Machine-learning estimates for materials that may not exist (not calculations)

Compound & Symmetry & System & Functional & Result \\
\hline
MnAlSi & C2 & (20-1) surface & ML-BEEF-vdW, on RPBE's structures & H adsorption energy (BEEF-vdW) -0.35 eV \\
tetragonal Co$_4$Zn & I4/m & (121) facet & ML-RPBE & CO adsorption energy using the revised PBE functional of Hammer, Hansen and Nørskov -1.47 eV \\
rhombohedral ScMg$_2$GeN$_2$ & R$\bar{3}$m & (01$\bar{1}$2) facet & ML-RPBE & N adsorption energy (RPBE) 0.09 eV \\
rhombohedral BaSrIrSi & R3m & (0001) facet & ML-RPBE & CO adsorption energy using the revised PBE functional of Hammer, Hansen and Nørskov -0.81 eV \\
tetragonal AuGaS$_2$ & I$\bar{4}$2d & (001) facet & an ML model of the study of adsorption in HSE06 (starting from r2SCAN's structures) & S adsorption energy (HSE06) 0.76 eV \\
Ti7Ga2 & Pc & (230) surface & ML-DFT-r2SCAN & S adsorption energy (r2SCAN) -3.88 eV \\
(101) C1 Hf2 Mo1 N1 surface & P4/nmm & - & ML-BEEF-vdW, on RPBE's structures & BEEF-vdW-computed energy of adsorption for OH -2.12 eV \\
monoclinic LaIn$_5$Ga$_7$Rh$_7$ & C2/c & (001) facet & ML-DFT-r2SCAN & ΔE_OOH* (r2SCAN) 2.64 eV \\